ML estimates (not simulated directly):

When K2TcH9 (P-62m) (at 300 K) is calculated with ML-r²SCAN, the κ$_{L}$ (isotopically pure) is 1.61 W m-1 K-1.

When ZrAs2 (Pnma) is calculated with ML-r²SCAN, the heat of formation is -0.96 eV per atom.

We ran ML-HSE06 on CsPuVCl$_{6}$ (cesium plutonium vanadium chloride) (P312, trigonal) and found that its predicted VBM–CBM gap is 2.73 eV.

When P-4m2 InGaSb2(100) [zincblende (110)] on R-3m LaCuO2(11-20) is calculated with ML-r2SCAN+rVV10 with HSE06 band edges, the E$_{v}$(InGaSb$_{2}$) - E$_{v}$(LaCuO$_{2}$) is 1.92 eV.

When Co2MnAl (Fm-3m) is calculated with ML-r²SCAN, the average linear thermal expansion coefficient at 300 K is 10.5 10⁻⁶/K.

We ran ML-r²SCAN on a neutral vacancy on the oxygen sublattice in Nd$_{2}$Ta$_{2}$O$_{7}$Cl$_{2}$ (C2/m, monoclinic) (O-rich) and found that its E$_{form}$ is 6.15 eV.

We ran ML-r2SCAN+rVV10 with HSE06 band edges on the BiOCl(001)/MnF$_{2}$(100) heterojunction and found that its E$_{v}$(BiOCl) - E$_{v}$(MnF$_{2}$) is -1.02 eV.

When the PbZrO$_{3}$/BaGeO$_{3}$ heterojunction, pseudomorphic on K$_{0.5}$Ag$_{0.5}$TaO$_{3}$(001) is calculated with an ML model of a dielectric-dependent hybrid + SOC (remark: this method failed a lab check), the E$_{c}$(BaGeO$_{3}$) - E$_{c}$(PbZrO$_{3}$) is -2.27 eV.

We ran ML-r2SCAN+rVV10 on Ge$_{11}$As$_{74}$Te$_{15}$ glass (remark: a learned potential made the glass) and found that its material density is 5.03 g/cm3.

When the LaIn$_{0.5}$Al$_{0.5}$O$_{3}$/BaSnO$_{3}$ heterojunction, pseudomorphic on SrTiO$_{3}$(001) is calculated with an ML model of a dielectric-dependent hybrid + SOC (remark: this method failed a lab check), the E$_{c}$(BaSnO$_{3}$) - E$_{c}$(LaAl$_{0.5}$In$_{0.5}$O$_{3}$) is -3.31 eV.

We ran ML-HSE06 on a CdGeN$_{2}$(01$\bar{1}$2) slab (R$\bar{3}$m, rhombohedral) (from the bulk band edges) and found that its ionization potential is 5.29 eV.

When LiSrAsS$_{3}$ (P2$_{1}$/c, monoclinic) is calculated with ML-r2SCAN and r2SCAN+rVV10, the static relative permittivity is 10.9.

When the Ba$_{4}$Ta$_{2}$O$_{9}$(0001)/Ta$_{3}$N$_{5}$(110) heterojunction is calculated with ML-r2SCAN+rVV10 with HSE06 band edges, the E$_{v}$(Ba$_{4}$Ta$_{2}$O$_{9}$) - E$_{v}$(Ta$_{3}$N$_{5}$) is -1.44 eV.

When a Fe$_{2}$Ni$_{8}$Hf$_{4}$AlB(11$\bar{2}$0) slab (R$\bar{3}$m, rhombohedral) is calculated with ML-r²SCAN, the E$_{vac}$ − E$_{F}$ is 4.14 eV.

When KSc$_{3}$Se$_{4}$ (potassium scandium selenide) (P6$_{3}$/mmc, hexagonal) is calculated with ML-r²SCAN, the predicted VBM–CBM gap is 0.00 eV.

When intermetallic Y$_{12}$Mn$_{2}$Ag$_{37}$Bi$_{6}$ (P$\bar{6}$2m, hexagonal) is calculated with ML-r²SCAN, the rigidity modulus is 28.4 GPa.

When a ZrGaTe$_{3}$Cl(0001) slab (P$\bar{3}$m1, trigonal) is calculated with ML-r2SCAN+D4, the E$_{vac}$ − E$_{F}$ is 5.94 eV.

We ran ML-r²SCAN on Sn and Li on each other's sites in Li5Sn2 (R-3m) (charge: 0) and found that its energy cost of swapping two nearby atoms is 1.53 eV.

We ran ML-HSE06 + SOC on In0.125Al0.875N/Mg0.25Zn0.75O on GaN(0001) (remark: this method failed a lab check) and found that its E$_{v}$(In$_{0.125}$Al$_{0.875}$N) - E$_{v}$(Mg$_{0.25}$Zn$_{0.75}$O) is -0.32 eV.

When Mn$_{2}$Ni$_{3}$Si (manganese nickel silicide) (Cmmm, orthorhombic) is calculated with ML-r²SCAN, the plasma frequency is 3.76 eV.

We ran ML-RPBE on a La$_{18}$Au$_{9}$C$_{4}$N$_{2}$(1 0 0) slab (Cm, monoclinic) and found that its energy of oxygen adsorption with the revised Perdew–Burke–Ernzerhof (RPBE) functional is -2.57 eV.

We ran ML-HSE06 on Rb$_{2}$Pb$_{2}$O$_{3}$ (rubidium lead oxide) (Pnna, orthorhombic) and found that its predicted VBM–CBM gap is 2.89 eV.

When amorphous Ti15Sb50Te35 is calculated with ML-r2SCAN with HSE06's shift (remark: a learned potential made the glass; this method failed a lab check), the predicted E$_{g}$ (Tauc) is 0.65 eV.

We ran ML-r²SCAN on non-crystalline Ni$_{74}$Ta$_{14}$La$_{12}$ (remark: a learned potential made the glass) and found that its energy of formation ΔE$_{f}$ is -0.14 eV per atom.

We ran ML-r2SCAN with HSE06 band edges on Zr2Rh on α-Ga2O3(0001) (remark: this method failed a lab check) and found that its electron injection barrier is 0.02 eV.

We ran ML-r2SCAN+rVV10 with HSE06 band edges on PtSe$_{2}$(0001)/Mg$_{2}$Ge(110), coincidence cell 3 (remark: this method failed a lab check) and found that its electron injection barrier is 0.16 eV.

We ran ML-r²SCAN on Cs$_{2}$CaSiO$_{4}$ (I$\bar{4}$2m, tetragonal) and found that its optical dielectric constant is 2.91.

When amorphous Si20Ga5S56Se19 is calculated with ML-HSE06 (remark: a learned potential made the glass), the predicted band gap E$_{g}$ excluding band-tail states is 2.93 eV.

When iron vacancy diffusion in intermetallic Fe$_{3}$Cu (Pm$\bar{3}$m, cubic) (path: the easiest) is calculated with ML-r2SCAN on a learned potential's paths, the migration energy ΔE$_{m}$ is 0.67 eV.

We ran ML-r2SCAN+rVV10 with HSE06 band edges on Fm-3m MgO(100) on P-62m NaO(10-10) and found that its E$_{v}$(MgO) - E$_{v}$(NaO) is -0.65 eV.

We ran ML-r2SCAN+rVV10 on a film of Rh(110) on cubic C(111), coincidence cell 3 (remark: this method failed a lab check) and found that its work of separation per unit area is 5.39 J/m2.

When an intermetallic Ga$_{4}$PbBi$_{2}$(3 2 1) slab (I$\bar{4}$2d, tetragonal) is calculated with ML-r2SCAN+rVV10, the surface energy per unit area is 0.58 J/m2.